Predictions of a model fitted to DFT for possibly hypothetical materials (not first-principles results).

We ran ML-r2SCAN on neutral V$_\text{Sn}$ in Zr$_{4}$Si$_{4}$SnO$_{18}$ (space group P2/c, no. 13) (Sn-rich limit) and found that its defect formation enthalpy ΔH$_{f}$ is 11.34 eV. We ran ML-r²SCAN+D3 on non-crystalline Se-Si (49 at.% Si, balance Se) (remark: a learned potential made the glass) and found that its formation energy per atom (ΔE$_{f}$) is -0.29 eV/atom. When β-(Al$_{0.125}$Ga$_{0.875}$)$_{2}$O$_{3}$/β-Al$_{0.5}$In$_{0.5}$GaO$_{3}$ grown on β-Al$_{1.25}$In$_{0.5}$Ga$_{0.25}$O$_{3}$(010) is calculated with an ML model of a dielectric-dependent hybrid+SOC (remark: this method failed a lab check), the hole barrier from β-Al$_{0.25}$Ga$_{1.75}$O$_{3}$ into β-Al$_{0.5}$In$_{0.5}$GaO$_{3}$ is -0.16 eV. When a Nb$_{2}$Se$_{3}$/Si (111) Schottky junction, with H segregation is calculated with ML-r2SCAN, the interfacial energy is 0.76 J m⁻². When neutral V$_\text{N}$ in MgSr$_{2}$N$_{2}$ (space group I4/mmm, no. 139) (N-rich limit) is calculated with ML-r2SCAN, the defect formation enthalpy ΔH$_{f}$ is 1.79 eV. We ran ML-r²SCAN+rVV10 and HSE06 on Sb$_{6}$H$_{4}$Cl$_{2}$N$_{2}$NiS (space group Pmma, no. 51) and found that its static k value is 17.4. We ran ML-r²SCAN+rVV10 on non-crystalline tin potassium indium oxide (K/(Sn+K+In) = 0.22, In/(Sn+K+In) = 0.13) (remark: a learned potential made the glass) and found that its Young's modulus E is 86 GPa. We ran ML-r2SCAN on a (061) slab of Pt$_{3}$Ti$_{2}$ (space group Cmcm, no. 63) and found that its surface energy is 1.85 J m⁻². When amorphous Mg58Al30Ta12 oxide is calculated with an ML model of a learned potential, the ρ is 3.98 g/cm³. We ran ML-r2SCAN on a (210) slab of Nb$_{3}$Cu$_{7}$Cs$_{2}$Te$_{12}$ (space group P$\bar{4}$m2, no. 115) and found that its surface energy is 0.33 J m⁻². When the (021) surface of Ca2Cu3P4 (space group Ibam) is calculated with ML-r2SCAN, the surface energy is 0.80 J m⁻². We ran ML-HSE06 on ZnPaScMgN$_{4}$ (space group P$\bar{3}$m1, no. 164) and found that its predicted band gap is 2.62 eV.